Estimates, from a fitted model

# ML-estimated Debye temperature Θ_D [K]; ML-estimated thermal conductivity k [W/(m K)]; ML-estimated modulus of rigidity [GPa]; ML-estimated bulk modulus K [GPa]
V2Rh3 is 404 17 104 232
EuBPt2 is 214 8 46.4 131
YNi2PbBr2 is 184 5.5 17.9 41.9
Ni2LuTe2C is 216 4.8 32.0 67
Cu6Mo6C is 421 18 98 232
Fe2KP2 is 341 7.0 34.7 48.8
SnHf2 is 269 13 64 124
Nb0.8Mo0.2B2 is 839 68 218 287